Estimates, from a fitted model

For each compound: ML-estimated longitudinal sound velocity [km s⁻¹]; ML-estimated coefficient of thermal conductivity [W/m·K]
DySbIr [F-43m] = 4.09 8.0
SrMg2As2 = 5.1 5.8
Ag2S0.94Se0.06 = 3.05 0.287
La3As4Cu3 = 4.54 2.34
YGePt = 4.49 15.2
KCoAs = 3.72 5.9
Zr3CoIr3 = 4.53 4.18
TiFeSb = 5.2 11.9
Mg0.1Cd0.9 = 3.05 53
Ba0.42Ni4Sb8.49Sn3.51 = 4.21 16.4
CuSnSe2O6 = 3.95 2.70
Nd2NaRu0.97Mn0.03O6 = 5.4 2.20
Sb0.4Bi1.6Se0.98S0.74Te1.22 = 2.93 0.56
Eu0.5Ba0.5 = 2.16 6.3
Li5Mo8PH6O32 = 4.47 1.83
Rb4SrLaSe6 = 3.10 0.68
Pr4C5SO15 = 5.4 1.81
Mn2GeH2O5 = 5.6 3.09
erbium trihydride = 5.2 6.7
MnZrNi2Sb2 = 4.74 5.1
Zr0.3Li0.7 = 4.59 24.9
ordered CdSnSb0.5As1.5 = 3.79 2.59
LaNbPt2Sb2 [Pmn21] = 4.12 1.70
Tm1.008Tb0.112Ir0.98Sb0.9 = 4.01 7.6